At the ML-r2SCAN level, the a-HfSiO4/Nb3Au interface (remark: a learned potential made the glass) shows an unrelaxed work of adhesion of 1.25 J/m2.

According to ML-r2SCAN, crystalline V3Hf on amorphous Al2O3 (remark: a learned potential made the glass) has an unrelaxed work of adhesion of 3.93 J/m2.

According to ML-r2SCAN, W3V on amorphous ZrO2 (remark: a learned potential made the glass) has an unrelaxed work of adhesion of 3.32 J/m2.

At the ML-r2SCAN level, the a-ZrO2/Bi3Cu interface (remark: a learned potential made the glass) shows an unrelaxed work of adhesion of 0.17 J/m2.

At the ML-r2SCAN level, Zr3Pt on amorphous Al2O3 (remark: a learned potential made the glass) shows an unrelaxed work of adhesion of 3.37 J/m2.

According to ML-r2SCAN, the a-HfO2/TaY interface, interfacial oxygen 7 nm⁻² (remark: a learned potential made the glass) has an unrelaxed work of adhesion of 3.29 J/m2.

According to ML-r2SCAN, the a-HfO2/NiTi interface, interfacial oxygen 2 nm⁻² (remark: a learned potential made the glass) has an unrelaxed work of adhesion of 3.72 J/m2.

According to ML-r2SCAN, the a-HfO2/crystalline AgVN2 interface (remark: a learned potential made the glass) has an unrelaxed work of adhesion of 1.85 J/m2.

According to ML-r2SCAN, Ca3Co on amorphous ZrO2 with 4.5 O/nm² between them (remark: a learned potential made the glass) has an unrelaxed work of adhesion of 3.35 J/m2.

At the ML-r2SCAN level, the a-Al2O3/crystalline MoW interface, interfacial oxygen 2 nm⁻² (remark: a learned potential made the glass) shows an unrelaxed work of adhesion of 1.96 J/m2.

At the ML-r2SCAN level, InMo on amorphous Al2O3 (remark: a learned potential made the glass) shows an unrelaxed work of adhesion of 0.50 J/m2.

At the ML-r2SCAN level, the a-HfSiO4/AuTc interface, interfacial oxygen 4.5 nm⁻² (remark: a learned potential made the glass) shows an unrelaxed work of adhesion of 1.40 J/m2.

At the ML-r2SCAN level, the a-HfO2/crystalline Ta3Ir interface, interfacial oxygen 4.5 nm⁻² (remark: a learned potential made the glass) shows an unrelaxed work of adhesion of 3.61 J/m2.

According to ML-r2SCAN, the a-HfSiO4/largely disordered TiTl interface (remark: a learned potential made the glass) has an unrelaxed work of adhesion of 1.24 J/m2.

According to ML-r2SCAN, Zn3Ni on amorphous HfO2 (remark: a learned potential made the glass) has an unrelaxed work of adhesion of 0.98 J/m2.

At the ML-r2SCAN level, crystalline HfNbC2 on amorphous ZrO2 (remark: a learned potential made the glass) shows an unrelaxed work of adhesion of 2.04 J/m2.